ML-BEEF-vdW, on RPBE's structures gives the (110) surface of NbV2W2Si10 [I4/mmm] an O adsorption energy (BEEF-vdW) of -1.16 eV.
ML-r²SCAN gives the (001) surface of Mg3Ti4Pt7 [C2/m] a surface energy σ of 1.37 J m⁻².
ML-r2SCAN+rVV10 gives Ca3PdPt8 [R3m] a formation energy of -0.82 eV atom⁻¹.
ML-r²SCAN predicts that a largely disordered Ba3Al/amorphous HfSiO4 stack (remark: a learned potential made the glass; this method failed a lab check) has an effective work function of 3.54 eV.
ML-r²SCAN gives Ba3PuSn2O9 [P-3m1] a hole effective mass of 4.9 m_0.
ML-HSE06 with spin-orbit coupling where it matters, averaged at 300 K, over all directions gives MnAlInTe4 [P-1] (carriers: both) an avg. m_h* at the HSE06 level of 0.78 m_0.
ML-r2SCAN+U predicts that the (110) surface of GaCrSbO6 [P42nm] (from the bulk band edges) has an ionization potential of 7.14 eV.
ML-HSE06 + spin-orbit coupling gives the junction between In0.3125Al0.4375Ga0.25As0.1875P0.8125 and ZnS0.75Se0.0625Te0.1875, coherently strained to (110)-oriented GaAs (remark: this method failed a lab check) a barrier height for electrons going from the first layer to the second layer of -0.21 eV.